Surrogate-model predictions

Calculations on cubic SrO (100) deposited on cubic ScNiBi (110) with ML-predicted r²SCAN+rVV10 yield a work of separation W$_{sep}$ of 0.95 J/m^2.
Calculations on rhombohedral Bi (01$\bar{1}$2) deposited on face-centered cubic Pd (100) with ML-predicted r²SCAN+rVV10 yield a work of separation W$_{sep}$ of 2.7 J/m^2.
Calculations on rhombohedral NaHoS$_2$ (0001) deposited on TiO$_2$ (101) [I4$_1$/amd] with ML-predicted r²SCAN+rVV10 yield a work of separation W$_{sep}$ of 0.51 J/m^2.
With ML-predicted r²SCAN+rVV10, we obtain for MnGa (001) deposited on K2PtCl6 (100) (remark: this method failed a lab check: work of separation) a work of separation W$_{sep}$ of 0.72 J/m^2.